Surrogate-model predictions

We ran estimated HSE06 hybrid DFT on the Mnᵢ–Oᵢ center in 4H-carborundum and found that its complex binding energy (n-type limit, E_F = E_c, energy cost of separating the pair) is 0.87 eV.